Rough figures, taken from calculations and perturbed at random

zinc-blende GaAs, S atom at an interstitial site with charge 0
functional: approximate r2SCAN
energy barrier for diffusion (excluding formation) (in all three dimensions): 0.66 eV

SiO2, interstitial Na atom, q = +1, α-quartz
functional: approximate HSE06
activation energy for migration (along [0 0 1]): 0.08 eV

Si3N4 (P63/m), substitutional P on the N sublattice diffusing with a N vacancy in charge state +1, β-phase
functional: approximate HSE06
remark: At the highest saddle the closed shell isn't the lowest electronic state
long-range migration barrier (along [0 0 1]): 5.24 eV

InGaAs2 (P-4m2), +2 state of Ru atom at an interstitial site, ordered zinc-blende
functional: approximate HSE06
remark: At the highest saddle the closed shell isn't the lowest electronic state; If the spin changes on the way, to 2 unpaired electrons, the barrier in r2SCAN could be as low as 0.74 eV; If the spin changes on the way, to 2 unpaired electrons, the barrier in HSE06 could be as low as 0.81 eV
migration barrier (within the (0 0 1) plane): 0.91 eV

rutile TiO2, interstitial La atom in the +3 charge state
functional: approximate r2SCAN
remark: The r2SCAN search in the smaller supercell gave a path whose top lies 0.3 eV above this path's highest saddle in that same cell; r2SCAN's barrier changed by -0.38 eV from the smaller supercell to the larger, so it may not be converged in the cell's size; In r2SCAN a form with the displaced host atom further from the guest, or the host further rearranged, lies up to 0.7 eV below the lowest compact form
migration energy (in all three dimensions): 1.18 eV

BAs (F-43m), H on interstitial sites in the -1 charge state, zinc-blende
functional: approximate r2SCAN
migration energy (in all three dimensions): 1.01 eV

bixbyite In2O3, S interstitial, q = +2
functional: approximate HSE06
migration energy (in all three dimensions): 1.6 eV

BN, As_N–V_N pair carrying total charge +1, zinc-blende
functional: approximate r2SCAN
migration enthalpy (in all three dimensions): 7.53 eV

zinc-blende CdTe, 0 state of S interstitial
functional: approximate r2SCAN
remark: The final single points moved r2SCAN's barrier by +0.14 eV, so it depends on the k-points, or on which electronic state a run finds
migration barrier (in all three dimensions): 0.02 eV

Sc2O3 (Ia-3), Be migration by the interstitial mechanism, bixbyite, charge +2
functional: approximate r2SCAN
long-range migration barrier (in all three dimensions): 1.52 eV

SrTiO3 (I4/mcm), P in interstitial configuration in charge state +5, tetragonal
functional: approximate HSE06
migration barrier (in all three dimensions): 2.7 eV

SnO2 (P42/mnm), interstitial Pd atom carrying total charge +2, rutile
functional: approximate r2SCAN
migration barrier (along [0 0 1]): 1.23 eV

fcc Ir, Si_Ir + V_Ir complex
functional: approximate r2SCAN
energy barrier for diffusion (excluding formation) (in all three dimensions): 1.93 eV

Y3Al5O12, N_O-V_O pair with charge -1, garnet
functional: approximate HSE06
remark: At the highest saddle the closed shell isn't the lowest electronic state
kinetic barrier to long-range diffusion (along [1 -1 -1]): 3.75 eV

Al2O3, Sn in interstitial configuration carrying total charge +4, θ-phase
functional: approximate r2SCAN
remark: r2SCAN's barrier changed by +0.51 eV from the smaller supercell to the larger, so it may not be converged in the cell's size; In r2SCAN a form with the displaced host atom further from the guest, or the host further rearranged, lies up to 0.4 eV below the lowest compact form; The r2SCAN search in 100 sites also met a path whose top is at only about 1.6 eV
energy barrier for diffusion (excluding formation) (along [0 0 1]): 1.69 eV

wurtzite BeO, Zn(i)(0)
functional: approximate r2SCAN
activation energy for migration (within the (0 0 1) plane): 1.34 eV